Learned estimates of DFT results.

compound	space group	case	functional	remark	result
Y3Mg3Zr2CuRh3	F-43m	-	ML-r2SCAN meta-GGA	-	bulk modulus 95 GPa
ZrS3(001)/Si(100) heterointerface	-	-	ML-r2SCAN+rVV10 with HSE06 band edges	-	valence offset (film less substrate) -0.81 eV
CrZn3P4	No. 1	-	ML-r2SCAN, quasi-harmonic to first order	-	mean linear thermal expansion at 300 K by r2SCAN 8.6 10⁻⁶/K
CaB2TeO6	No. 145	single B ↔ Ca site swap, charge: 0	ML-r2SCAN meta-GGA	-	energy to exchange two nearby atoms 3.91 eV
Gd4GeO8	No. 12	-	ML-r2SCANh	without LO-TO splitting	top optical phonon 737 cm-1
InSn on amorphous SiO2	-	-	ML-r2SCAN meta-GGA	a learned potential made the glass	unrelaxed work of separation 0.07 J/m²
BeTa2O6	Pnma	(010) surface, from the bulk band edges	ML-r2SCAN meta-GGA	-	ionization energy 7.76 eV
CaMg3Ti4O12	C2	at 300 K	ML-r2SCAN meta-GGA	-	isotopically pure lattice thermal conductivity 5.0 W/(m K)
ZrRuSi/6H-SiC(000-1)	-	-	ML-r2SCAN with HSE06 band edges	this method failed a lab check	electron barrier 1.12 eV
HfSiS–1L-MoTe2 interface	-	-	ML-r2SCAN+rVV10 with HSE06 band edges	this method failed a lab check	electron barrier 1.00 eV
TiS3(10-1)/TeO2(100) heterointerface, coincidence cell 2	-	-	ML-r2SCAN+rVV10 with HSE06 band edges	-	valence offset (film less substrate) 1.20 eV
Ba3CrIn3Cu4Pd9	P-62m	-	ML-r2SCAN meta-GGA	-	bulk modulus 83 GPa
non-crystalline CaO-B2O3 (33.3 mol% B2O3, balance CaO)	-	-	ML-r2SCAN meta-GGA	a learned potential made the glass	static dielectric constant 9.3
SrAl3Ge	No. 107	(001) surface	ML-RPBE	-	adsorption energy of N by RPBE -0.48 eV
non-crystalline Te65S29Ge6	-	-	ML-r2SCAN with HSE06's shift	a learned potential made the glass; this method failed a lab check	predicted Tauc gap 0.63 eV
Fm-3m BaO(100) on I41/amd TaBO4(110)	-	-	ML-r2SCAN+rVV10	this method failed a lab check	work of separation 0.43 J/m²
HgWN2	P63/mmc	-	ML-r2SCAN meta-GGA	-	bulk modulus 209 GPa
Y8Ru3Pt2	Cmmm	-	ML-r2SCAN meta-GGA	-	plasma frequency 2.51 eV
Sr7Fe7F34	No. 12	-	ML-r2SCAN meta-GGA	-	predicted band gap 0.25 eV
LiSc2VN4	No. 121	C incorporated on the N sublattice	an ML model of the study of a defect (r2SCAN, against HSE06's band edges)	further charges may be stable	defect's formation energy in mid-gap, under the growth that favours it 2.27 eV
Cs2KZn2F7	No. 41	(010) surface, from the bulk band edges	ML-HSE06 hybrid DFT	-	ionization energy 7.22 eV
BaSi on Ge(001)	-	-	ML-r2SCAN with HSE06 band edges	this method failed a lab check	electron barrier 0.47 eV
CaBiGaB2O7	No. 35	-	ML-r2SCAN+rVV10	-	mean electron mass 1.02 m_e
VNi2 on AlGaSb2(001)	-	-	ML-r2SCAN with HSE06 band edges	this method failed a lab check	electron barrier 0.53 eV
Ir8PdZnB6	No. 47	(031) surface	ML-r2SCAN meta-GGA	-	surface energy 1.96 J/m2
LiPSi	No. 63	(101) surface	ML-r2SCAN meta-GGA	-	surface energy 0.51 J/m2
InCoBr4Cl2	No. 18	(001) surface	ML-r2SCAN+U	-	surface energy 0.03 J/m2
amorphous Ti0.9Ba0.1O1.9 on 4H-SiC	-	-	ML-r2SCAN with hybrid band edges	a learned potential made the glass; this method failed a lab check	electron barrier -0.35 eV
Mn2Zn12FeNi	P4/mmm	(001) surface	ML-RPBE	-	adsorption energy of H by RPBE 0.02 eV
Ir4AgSi	Cm	(130) surface	ML-RPBE	-	adsorption energy of O by RPBE 0.28 eV
Ca4SnAs4	P-43n	-	ML-r2SCAN meta-GGA	-	electronic permittivity by r2SCAN 9.3
K2UO4	I4/mmm	Ba on K's site, in the growth that favours it most	ML-r2SCAN with HSE06 band edges	further charges may be stable	formation energy with Fermi level in mid gap -0.64 eV